Surrogate-model predictions

Calculations on substitutional Sr on the Ga site and a single Ta atom replacing Ga on neighbouring sites in hexagonal GaN with ML-estimated HSE06 (remark: shallow levels aren't counted) yield a ε(+1/0) referenced to the valence band edge of 3 eV.

With surrogate HSE06, we obtain for the W_Ti-H_i pair in tetragonal SrTiO3 (remark: shallow levels aren't counted) a +2/+1 charge-state transition energy above the VBM of 3.21 eV.

With ML-estimated HSE06, we obtain for Ti replacing a Si atom beside Sn on the Zr site in zircon, ZrSiO4 (remark: shallow levels aren't counted) a ε(+1/0) above the valence band maximum of 0.25 eV.

With ML-predicted HSE06, we obtain for an As_N substitution paired with substitutional Hf on the Al sublattice in wurtzite AlN (remark: shallow levels aren't counted) a thermodynamic charge transition level (+3/+2) from the valence band of 0.28 eV.

With ML-predicted HSE06, we obtain for S replacing an O atom next to Sc at a Hf site in HfO2 (space group Pca21) (remark: shallow levels aren't counted) a transition level above valence band (-1/-2) of 5.97 eV.

Calculations on the first-neighbour pair formed by a single Re atom replacing Si and N substituting for O in α-quartz SiO2 with ML-HSE06 (remark: shallow levels aren't counted) yield a location of ε(+1/0) above the valence band edge of 3.35 eV.

Calculations on S on O's site next to W on Zr's site in monoclinic ZrO2 with estimated HSE06 (remark: shallow levels aren't counted) yield a location of ε(-1/-2) above the valence band edge of 4.99 eV.

With ML-predicted HSE06, we obtain for a Re_C substitution next to a F interstitial in 4H-SiC (remark: shallow levels aren't counted) a position of the +2/+1 level above the VBM of 1.46 eV.

Calculations on the 1NN complex of the P_Be substitutional defect with Fe on the Be sublattice in wurtzite BeO with ML-estimated HSE06 (remark: shallow levels aren't counted) yield a ε(-3/-5) above the valence band maximum of 8.98 eV.

Calculations on the Cd_Al substitutional defect adjacent to the Nb_Al substitutional defect in rhombohedral perovskite LaAlO3 with surrogate HSE06 (remark: shallow levels aren't counted) yield a ε(+2/+1) referenced to the valence band edge of 0.41 eV.

With surrogate HSE06, we obtain for the Ta-on-Y substitution in the first coordination shell of substitutional Se on the O site in cubic Y2O3 (space group Ia-3) (remark: shallow levels aren't counted) a position of the -1/-2 level above the VBM of 5.49 eV.

Calculations on N on O's site next to Sn on Ga's site in β-Ga2O3 with ML-HSE06 (remark: shallow levels aren't counted) yield a +1/0 level relative to the VBM of 1.69 eV.

With ML-HSE06, we obtain for Zn on the Hf site beside Y replacing a Hf atom in HfZrO4 (space group Pc) (an ordered alloy) (remark: shallow levels aren't counted) a transition level above valence band (-1/-3) of 1.5 eV.

With estimated HSE06, we obtain for Hf at a Mg site next to a C atom at an interstitial site in rock-salt MgO (remark: shallow levels aren't counted) a 0/-1 ionization level above the VBM of 5.86 eV.

Calculations on interstitial Na next to interstitial vanadium (V, which isn't a vacancy) in theta-Al2O3 (space group C2/m) with ML-HSE06 (remark: shallow levels aren't counted) yield a transition level above valence band (+3/+2) of 2.9 eV.

With ML-HSE06, we obtain for the O_N-Sn_Si complex in orthorhombic Si2N2O (remark: shallow levels aren't counted) a ε(-1/-3) − E_V of 6.32 eV.

With ML-HSE06, we obtain for Br substituting for N directly beside an empty Si lattice site in β-Si3N4 (remark: shallow levels aren't counted) a -3/-4 ionization level above the VBM of 5.26 eV.

Calculations on Hf occupying one B site immediately neighbouring substitutional Ge on the B site in bulk hexagonal BN with estimated HSE06 (remark: shallow levels aren't counted) yield a location of ε(-1/-2) above the valence band edge of 5.19 eV.

With surrogate HSE06, we obtain for the first-neighbour pair formed by the Sn-on-Ge substitution and I on the Ge sublattice in germanium (remark: shallow levels aren't counted) a thermodynamic +3/+2 level above the valence band of 0.21 eV.

With ML-HSE06, we obtain for a Fe_i interstitial beside S at an O site in rutile GeO2 (remark: shallow levels aren't counted) a thermodynamic +3/+2 level above the valence band of 0.83 eV.

Calculations on an As_Zn substitution next to Zr replacing a Zn atom in zinc-blende ZnS (space group F-43m) with surrogate HSE06 (remark: shallow levels aren't counted) yield a +1/0 level relative to the VBM of 2.65 eV.

Calculations on interstitial O beside an extra, interstitial Co atom in C (space group Fd-3m) with ML-estimated HSE06 (remark: shallow levels aren't counted) yield a transition level above valence band (+1/-1) of 2.93 eV.

With ML-predicted HSE06, we obtain for Mg substituting for Ga directly beside substitutional Be on the Zn site in InGaZnO4 (space group P2/m) (an ordered alloy) (remark: shallow levels aren't counted) a location of ε(+1/0) above the valence band edge of 0.21 eV.

With ML-estimated HSE06, we obtain for Y on the La site beside Ga at an O site in A-type La2O3 (remark: shallow levels aren't counted) a (+5/+3) level measured from the valence band maximum of 2.14 eV.

Calculations on the Be_Ga substitutional defect paired with a single Ag atom replacing Ga at nearest-neighbour distance in zinc-blende GaAs (space group F-43m) with estimated HSE06 (remark: shallow levels aren't counted) yield a transition level above valence band (-2/-3) of 0.92 eV.

With ML-estimated HSE06, we obtain for a single W vacancy immediately neighbouring the Ca-on-W substitution in 2H-WSe2 (space group P63/mmc) (remark: shallow levels aren't counted) a ε(-2/-3) above the valence band maximum of 1.3 eV.

With ML-HSE06, we obtain for La substituting for Ti and the N-on-O substitution side by side in anatase TiO2 (remark: shallow levels aren't counted) a +6/+4 level relative to the VBM of 1.61 eV.